To the reader: each result here is what a machine-learned model estimates the named functional would give, not a calculation or measurement. Some random noise has been added.

[ML-r2SCAN+rVV10] The relaxed separation work for Re(0001) bonded to SnO2(101) with 0.24 ML of N in between (remark: this method failed a lab check: a work of adhesion's change between two substrates) is about 1.84 J/m².
Turning to RuAl(110) on ReB2(10-10) with Ti impurities at 1.3e15 cm⁻² between them (remark: not checked against measurements), the ML-DFT-r2SCAN work of adhesion (energy per area to part the interface into relaxed surfaces, leaving the impurity where the energy is lower) amounts to 4.8 J/m².
Next is the Cu(111)/SrF2(110) interface after the addition of an amount of C equivalent to 0.56 ML (remark: not checked against measurements), where ML-DFT-r2SCAN puts the work of separation (relaxed separated slabs minus the joined interface, per unit area, with the impurity on its preferred side) at 0.1 J/m².
The ML-DFT-r2SCAN work of separation for Ga(010) on polar orthorhombic hafnia-structured ZrO2(110) with Mg at a dose of 4.5e14 cm^-2 trapped beneath the film (remark: not checked against measurements) is 1.5 J/m².
